According to ML-r²SCAN, amorphous tungsten-molybdenum alloy (88 at.% W and 12 at.% Mo) (remark: a learned potential made the glass) has a density of 16.65 g/cm³.
According to ML-r²SCAN+rVV10, a-W₁₅.₂Ti₈.₅Y₅.₅O₇₀.₈ (remark: a learned potential made the glass) has a density of 5.35 g/cm³.
At the ML-r²SCAN+rVV10 level, amorphous gallium-zinc-antimony-selenium (37 at.% Ga, 8 at.% Zn, 21 at.% Sb and 34 at.% Se) (remark: a learned potential made the glass) shows a density of 5.31 g/cm³.
According to ML-r²SCAN, amorphous magnesium-cobalt-zirconium-aluminum alloy (35 at.% Mg, 26 at.% Co, 26 at.% Zr and 13 at.% Al) (remark: a learned potential made the glass) has a density of 4.63 g/cm³.
According to ML-r²SCAN, amorphous iron-niobium alloy (79 at.% Fe and 21 at.% Nb) (remark: a learned potential made the glass) has a density of 7.99 g/cm³.
At the ML-r²SCAN+rVV10 level, a-P₁₈.₁W₆.₂Ti₄O₇₁.₈ (remark: a learned potential made the glass) shows a density of 3.57 g/cm³.
According to ML-r²SCAN+rVV10, amorphous germanium-antimony-tellurium-sulfur (15 at.% Ge, 21 at.% Sb, 38 at.% Te and 26 at.% S) (remark: a learned potential made the glass) has a density of 4.87 g/cm³.
According to ML-r²SCAN+rVV10, amorphous Si70Al19Mo11 oxide (remark: a learned potential made the glass) has a density of 2.61 g/cm³.
According to ML-r²SCAN, amorphous Ca69Al14P17 (remark: a learned potential made the glass) has a density of 2.05 g/cm³.
According to ML-r²SCAN+rVV10, amorphous Co41Hf40Si19 oxide (remark: a learned potential made the glass) has a density of 6.68 g/cm³.
According to ML-r²SCAN+rVV10, amorphous titanium-silicon-selenium (43 at.% Ti, 17 at.% Si and 40 at.% Se) (remark: a learned potential made the glass) has a density of 4.41 g/cm³.
At the ML-r²SCAN+rVV10 level, amorphous La70Al20Ti10 oxide (remark: a learned potential made the glass) shows a density of 5.60 g/cm³.
At the ML-r²SCAN+rVV10 level, amorphous Ta67Mn33 oxide (remark: a learned potential made the glass) shows a density of 6.49 g/cm³.
At the ML-r²SCAN level, amorphous tungsten-nitrogen (59 at.% W and 41 at.% N) (remark: a learned potential made the glass) shows a density of 15.17 g/cm³.
At the ML-r²SCAN+rVV10 level, a-La₂₆.₉P₇.₅Hf₇O₂₉.₃N₂₉.₃ (remark: a learned potential made the glass) shows a density of 6.41 g/cm³.
At the ML-r²SCAN+rVV10 level, amorphous La53Ta41Ba6 oxide (remark: a learned potential made the glass) shows a density of 7.01 g/cm³.